Machine-learning estimates for possibly hypothetical materials.

Calculations on Bi2Sr10S3O9 (space group C2/m, #12) (at 300 K) with ML-r²SCAN+rVV10 yield a median phonon lifetime (heat-carrying modes) of 8.9 ps.